Estimates for ideal, clean interfaces

formula, theory, remark, result
V(110) on C-ended Ti3AlC(001) (antiperovskite structure), ML-r2SCAN+rVV10, "this method has passed no lab check, and failed one on pairs that react", interfacial cleavage energy 4.32 J m-2
cubic NdHg(100)/cubic LaRu2(100), ML-r2SCAN+rVV10, -, work of separation (WoS) 3.51 J m-2
cubic GaSb(110)/cubic LiAlGe(110), ML-r2SCAN+rVV10, -, work of separation (WoS) 1.64 J m-2
hexagonal ZrNi3(10-10)/orthorhombic NaMgF3(010), ML-r2SCAN+rVV10, this method failed a lab check: work of separation, work of separation (WoS) 1.15 J m-2
tetragonal Cu2ZnSiTe4(001)/orthorhombic As2O5(100), ML-r2SCAN+rVV10, -, work of separation (WoS) 1.38 J m-2
cubic Mg2Sn(111)/monoclinic As2S3(010), ML-r2SCAN+rVV10, -, work of separation (WoS) 0.61 J m-2
cubic NiMnSb(111)/hexagonal TaSi2(0001), ML-r2SCAN+rVV10, -, work of separation (WoS) 3.33 J m-2
trigonal Ta2N(10-10)/cubic MgAu(100), ML-r2SCAN+rVV10, -, work of separation (WoS) 2.75 J m-2
cubic ZrO2(111)/rhombohedral Bi2Se3(0001), ML-r2SCAN+rVV10, -, work of separation (WoS) 0.26 J m-2
monoclinic Ni3Sn4(100)/cubic Pd(100), ML-r2SCAN+rVV10, -, work of separation (WoS) 3.49 J m-2
cubic ZrRh3(110)/cubic Cu(100), ML-r2SCAN+rVV10, -, work of separation (WoS) 3.5 J m-2
Cmc21 MoP2(010) on Cmcm ScSi(001), ML-r2SCAN+rVV10, -, work of separation (WoS) 1.95 J m-2
cubic BaNbO3(110)/tetragonal ZnSnP2(101), ML-r2SCAN+rVV10, this method failed a lab check: work of separation, work of separation (WoS) 1.21 J m-2
orthorhombic CrB4(100)/tetragonal Mo2B(101), ML-r2SCAN+rVV10, -, work of separation (WoS) 5.25 J m-2
P4/mmm NbIr(110) on I41/amd YSi2(001), ML-r2SCAN+rVV10, -, work of separation (WoS) 5.2 J m-2
cubic V(111)/orthorhombic SiS2(100), ML-r2SCAN+rVV10, this method failed a lab check: work of separation, work of separation (WoS) 2.86 J m-2
Ca(001)/Sr-terminated SrZrO3(101) (orthorhombic perovskite structure), ML-r2SCAN+rVV10, this method failed a lab check: a work of adhesion's change between two substrates, interfacial cleavage energy 0.63 J m-2
Pnma Pt2Ge3(100) on P63/mcm Y5Ge3(10-10), ML-r2SCAN+rVV10, -, work of separation (WoS) 3.3 J m-2
cubic CoSi(100)/cubic Sc3InN(110), ML-r2SCAN+rVV10, -, work of separation (WoS) 2.84 J m-2
tetragonal MnGa(001)/tetragonal Nb5Te4(110), ML-r2SCAN+rVV10, -, work of separation (WoS) 1.74 J m-2
Hf(0001)/GeO2(0001) (quartz structure), ML-r2SCAN+rVV10, this method failed a lab check: a work of adhesion's change between two substrates, interfacial cleavage energy 1.86 J m-2
trigonal Ta2N(0001)/tetragonal Cu2CdSnTe4(001), ML-r2SCAN+rVV10, this method failed a lab check: work of separation, work of separation (WoS) 2.63 J m-2
trigonal SrGeTeO6(11-22)/cubic GaSb(111)B, ML-r2SCAN+rVV10, -, work of separation (WoS) 1.29 J m-2
rhombohedral Ti5Al2C3(0001)/tetragonal Hf2Ge(101), ML-r2SCAN+rVV10, -, work of separation (WoS) 3.51 J m-2
orthorhombic Pd7Se4(110)/cubic BP(111)A, ML-r2SCAN+rVV10, this method failed a lab check: work of separation, work of separation (WoS) 2.57 J m-2
cubic Nb3Pt(111)/trigonal La2O2S(0001), ML-r2SCAN+rVV10, this method failed a lab check: work of separation, work of separation (WoS) 2.65 J m-2
P4/nmm TaMoN(001) on Fmmm Cs2P3(001), ML-r2SCAN+rVV10, this method failed a lab check: work of separation, work of separation (WoS) 0.32 J m-2
cubic ZrRu(111)/cubic Th(110), ML-r2SCAN+rVV10, -, work of separation (WoS) 4.12 J m-2
tetragonal Nb5Si3(100)/tetragonal W5Si3(100), ML-r2SCAN+rVV10, -, work of separation (WoS) 3.7 J m-2
orthorhombic HfTe5(021)/cubic Ta(110), ML-r2SCAN+rVV10, -, work of separation (WoS) 2.25 J m-2
hexagonal Nb2GaC(0001)/rhombohedral LaCuO3(10-14), ML-r2SCAN+rVV10, -, work of separation (WoS) 6.27 J m-2
Fm-3m Ca(100) on Pm-3m BaNbO3(110), ML-r2SCAN+rVV10, -, work of separation (WoS) 1.49 J m-2